These calculated values have been blurred a little, so none is exact

We ran approximate HSE06 on the F(O)–H(i) pair in m-hafnium oxide and found that its binding energy (positive if they attract) (F_O(+1) + H_i(+1) → F_O–H_i(+2)) is -0.65 eV.